Every entry in this file is a machine-learned estimate of what the listed functional would return, not a calculated or measured result. Some random noise has been added.

Method: surrogate r²SCAN; property: minimum segregation energy (interface minus semiconductor interior, at the most favourable site); structure: YGa6 on Si(001) with the Zr_i defect at the interface (remark: an idealized interface); value: -1.83 eV.
For the In_Ge substitutional defect placed at the WSi2-on-Ge(001) interface (remark: an idealized interface), the segregation energy (negative when the best interface site is more stable than a site inside the semiconductor) at the surrogate r²SCAN level of theory is about -1.07 eV.
Within surrogate r²SCAN, the interface segregation energy for the titanium interstitial at the interface of Ge(111) with an overlayer of Hf3Si2 (U3Si2 type) (remark: an idealized interface) comes to about -2.8 eV.
The segregation energy for one ruthenium atom in an interstitial position at the SiGe(110) face beneath a layer of Li (bcc) (remark: an idealized interface), according to surrogate r²SCAN, is about -0.8 eV.
If you need the best-site segregation energy for amorphous Hf0.5Zr0.5O1.45N0.36 on Si(001) with arsenic at a site normally held by Si at the interface (remark: an idealized interface; a learned potential made the glass), surrogate r²SCAN gives about -0.8 eV.
Using surrogate r²SCAN, we find that the best-site segregation energy for one lithium atom in an interstitial position at the interface between Zr3Si2 (U3Si2 type) and Ge(111) (remark: an idealized interface) is -0.52 eV.
For an interface between Yb3Ge5 and SiGe(001) containing an interstitial cobalt atom (remark: an idealized interface), the bulk-to-interface transfer energy (dopant energy at the best interface site minus that in the semiconductor) expected from surrogate r²SCAN is about -1.40 eV.
Question: For substitutional beryllium on the Ge site sitting between the PdGe (MnP type) film and the Ge(001) surface (remark: an idealized interface), what is the dopant segregation energy (positive if the dopant prefers the semiconductor interior to every interface site) in surrogate r²SCAN? Answer: -0.70 eV.
For selenium on a host lattice site where PdGe meets Si(111) (remark: an idealized interface), we find the surrogate r²SCAN segregation energy to be -1.8 eV.
With surrogate r²SCAN, the bulk-to-interface transfer energy (dopant energy at the best interface site minus that in the semiconductor) for a substitutional beryllium atom at the Si(001) face beneath a layer of amorphous La2O3 (remark: an idealized interface; a learned potential made the glass) is about -0.65 eV.
The surrogate r²SCAN value of the best-site segregation energy (interface minus semiconductor interior) for the Sb (arsenic type)/Si(111) heterointerface hosting the niobium interstitial (remark: an idealized interface) is about -1.1 eV.
